ML-r²SCAN predicts that Ba3Cd in contact with a-HfO2 (remark: a learned potential made the glass; this method failed a lab check) has an effective work function (EWF) of 3.23 eV.